* AlCr₆Si (P4/mmm): ML-r²SCAN bulk modulus 114 GPa